{"formula": "GaSb–CdMgTe (Cd content 31.25%) heterointerface grown on InAs(110)", "xc": "ML-HSE06 + spin-orbit coupling", "remark": "this method failed a lab check", "Ec(Cd₀.₃₁₂₅Mg₀.₆₈₇₅Te) - Ec(GaSb) [eV]": 0.5}
{"formula": "P63/mmc LaSeF(0001) on P-6m2 InSe(0001)", "xc": "ML-r²SCAN+rVV10 with HSE06 band edges", "Ev(LaSeF) - Ev(InSe) [eV]": 0.8}
{"formula": "a-ZrO₂ covered by Zn₃Fe", "xc": "ML-DFT (r2SCAN)", "remark": "a learned potential made the glass; this method failed a lab check", "eWF [eV]": 3.8}
{"formula": "Rb₂TeCl₆(100)/tetragonal ZrO₂(001) heterointerface", "xc": "ML-r²SCAN+rVV10 with HSE06 band edges", "Ev(Rb₂TeCl₆) - Ev(ZrO₂) [eV]": 1.4}
{"formula": "Ca4Ni2Ru3", "sg": "C2/m", "case": "(001) surface", "xc": "ML-DFT (r2SCAN)", "specific surface energy [J m-2]": 0.5}
{"formula": "melt-quenched amorphous Te₀.₇₆Se₀.₁₇As₀.₀₇", "xc": "ML-r²SCAN+rVV10", "remark": "a learned potential made the glass", "volumetric mass density [g/cm3]": 5.5}
{"formula": "tetragonal Li₂IClO₈", "sg": "I4₁/amd", "xc": "ML-DFT (r2SCAN)", "total (electronic + ionic) dielectric constant": 9}
{"formula": "La2O2(O2)", "sg": "C2/m", "case": "(100) surface", "xc": "ML-DFT (r2SCAN)", "specific surface energy [J m-2]": 0.8}
{"formula": "Rb12Ba6Fe3Te18Se5", "sg": "Pc", "xc": "ML-r²SCAN+rVV10", "electron band mass [m0]": 5}
{"formula": "monoclinic Ag₂GeS₃", "sg": "Cc", "case": "neutral point defect Vac_S, S-rich", "xc": "ML-DFT (r2SCAN)", "energy of formation [eV]": 1.1}
{"formula": "orthorhombic BaAgBr₃", "sg": "Pnma", "case": "(001) surface", "xc": "ML-r²SCAN+rVV10", "ionization potential [eV]": 6.3}
{"formula": "amorphous Si58Y32Mg10 oxynitride with 17% N", "xc": "ML-DFT (r2SCAN)", "remark": "a learned potential made the glass", "estimated bandgap with tail states [eV]": 3.8}
{"formula": "cubic PtCeSe", "sg": "P2₁3", "case": "(100) surface", "xc": "ML-RPBE", "DFT (RPBE) adsorption energy for C* [eV]": 3.4}
{"formula": "Zr6C5Ni", "sg": "Cmmm", "xc": "ML-DFT (r2SCAN)", "Drude plasma frequency [eV]": 3.0}
{"formula": "LaSi/AlSb(001) Schottky contact", "xc": "ML-DFT (r2SCAN)", "interface energy per unit area [J m-2]": -0.2}
{"formula": "BiSF", "sg": "P-31m", "xc": "ML-r²SCAN+rVV10", "shear modulus μ [GPa]": 27}
{"formula": "MgGa4Si2SeS10", "sg": "Pmn21", "xc": "ML-r²SCAN+rVV10", "electron band mass [m0]": 0.4}
{"formula": "a-Al₀.₆₄Nb₀.₂₄B₀.₁₂", "xc": "ML-DFT (r2SCAN)", "remark": "a learned potential made the glass", "volumetric mass density [g/cm3]": 4.6}
{"formula": "cubic Ti₃Fe₂₀B₆", "sg": "Fm3̄m", "xc": "ML-DFT (r2SCAN)", "remark": "without LO-TO splitting", "highest phonon wavenumber at q = 0 (without LO–TO splitting) [cm⁻¹]": 596}
{"formula": "single-layer WS₂ on a Ti₃C₂Cl₂ electrode", "xc": "ML-r²SCAN+rVV10", "unrelaxed work of separation W_sep [J m-2]": 0.3}
{"formula": "CaMnOSe", "sg": "Cmc21", "xc": "ML-DFT (r2SCAN)", "electron band mass [m0]": 0.7}
{"formula": "trigonal Cu₂NiSi", "sg": "P3̄m1", "xc": "ML-DFT (r2SCAN)", "B0 [GPa]": 178}
{"formula": "I41/amd ZrSiO4(100) on I4/mmm Ca4Sb2O(001)", "xc": "ML-r²SCAN+rVV10 with HSE06 band edges", "Ev(ZrSiO₄) - Ev(Ca₄Sb₂O) [eV]": -4.8}
{"formula": "double-layer NbBiSe₅", "xc": "ML-r²SCAN+rVV10", "remark": "this method failed a lab check", "work of separation [J m-2]": 0.33}